Source of all values: a machine-learned model estimating the named method's output, not calculations or measurements. Some random noise has been added.

The short answer is that the ML-r2SCAN film-substrate work of separation (including relaxation, with the impurity remaining on the surface where it is more stable) for the Re(0001)/Mo2N(001) interface after the addition of 7.8e14 atoms/cm² of magnesium (remark: not checked against measurements) is 2.02 J/m^2.
When the Rh(111)-on-La2SiO5(100) interface carrying boron impurities at 9.5e14 cm⁻² (remark: not checked against measurements) is treated with ML-r2SCAN, the relaxed separation energy per unit area is 1.9 J/m^2.
ML-r²SCAN+rVV10 predicts the relaxed work of adhesion for a layer of TiN(001) on a substrate of quartz-type SiO2(0001) with 13.6 atoms of boron per square nanometre sandwiched between them (remark: this method failed a lab check: a work of adhesion's change between two substrates) to be 0.28 J/m^2.
Turning to Cu(001) bonded to NiSi(011) with 3.8 atoms of oxygen per square nanometre in between (remark: not checked against measurements), the ML-r2SCAN relaxed work of separation (cost per unit area of detaching the film, with the impurity on the more favourable face) amounts to 1.79 J/m^2.
As for Au(111) bonded to B-terminated W2B(001) with 1.3e15 fluorine atoms per square centimetre in between (remark: not checked against measurements), the film-substrate work of separation (including relaxation, with the impurity remaining on the surface where it is more stable) with ML-r2SCAN comes out at about 0.0 J/m^2.
With the ML-r2SCAN functional, the relaxed work of separation (impurity left on the energetically preferred surface) for Ni(111) bonded to Ta-terminated tungsten carbide-type TaN(0001) with 9.0 atoms/nm² of boron in between (remark: not checked against measurements) works out to 5.25 J/m^2.
Evaluating the interfacial work of separation for Au(111) deposited over hydrogen at 1.06 monolayer coverage on PdSi(111) (remark: not checked against measurements) with ML-r2SCAN gives 0.67 J/m^2.
